According to ML-r2SCAN+rVV10 with HSE06 band edges, orthorhombic perovskite-type SrSnO3(001) covered by Fe(110) has a barrier height ΦBn of -0.03 eV.
According to ML-r2SCAN+rVV10 with HSE06 band edges, monoclinic tungsten trioxide-type WO3(001) covered by NiAl(110) has a barrier height ΦBn of 0.07 eV.
According to ML-r2SCAN+rVV10 with HSE06 band edges, valentinite-type Sb2O3(100) covered by Ca(111) has a barrier height ΦBn of 0.47 eV.
At the ML-r2SCAN+rVV10 with HSE06 band edges level, pseudobrookite-type Ta3N5(011) covered by Ir(111) shows a barrier height ΦBn of 0.51 eV.
According to ML-r2SCAN+rVV10 with HSE06 band edges, wurtzite-type AlN(10−10) covered by Cr(110) has a barrier height ΦBn of 2.79 eV.
At the ML-r2SCAN+rVV10 with HSE06 band edges level, orthorhombic perovskite-type LaScO3(010) covered by Pb(001) shows a barrier height ΦBn of 2.67 eV.
At the ML-r2SCAN+rVV10 with HSE06 band edges level, Bi(0001) on Mg2SiO4(100) (olivine structure) shows a barrier height ΦBn of 4.04 eV.
According to ML-r2SCAN+rVV10 with HSE06 band edges, Pb(001) on Sr-ended SrZrO3(101) (orthorhombic perovskite structure) has a barrier height ΦBn of 2.13 eV.
At the ML-r2SCAN+rVV10 with HSE06 band edges level, Cd(0001) on Sc2Si2O7(110) (thortveitite structure) shows a barrier height ΦBn of 1.62 eV.
According to ML-r2SCAN+rVV10 with HSE06 band edges, ilmenite-type MgTiO3(0001) covered by Ir(111) has a barrier height ΦBn of 3.01 eV.
According to ML-r2SCAN+rVV10 with HSE06 band edges, orthorhombic perovskite-type YAlO3(001) covered by Li(110) has a barrier height ΦBn of 2.40 eV.
At the ML-r2SCAN+rVV10 with HSE06 band edges level, Cr(110) on CaZrO3(001) (orthorhombic perovskite structure) shows a barrier height ΦBn of 1.05 eV.
At the ML-r2SCAN+rVV10 with HSE06 band edges level, pseudobrookite-type Ta3N5(110) covered by Bi(0001) shows a barrier height ΦBn of 0.46 eV.
According to ML-r2SCAN+rVV10 with HSE06 band edges, ilmenite-type ZnTiO3(10−14) covered by Bi(0001) has a barrier height ΦBn of 1.12 eV.
According to ML-r2SCAN+rVV10 with HSE06 band edges, andalusite-type Al2SiO5(101) covered by Nb(110) has a barrier height ΦBn of 2.41 eV.
According to ML-r2SCAN+rVV10 with HSE06 band edges, wurtzite-type ZnO(11−20) covered by Zn(0001) has a barrier height ΦBn of 0.00 eV.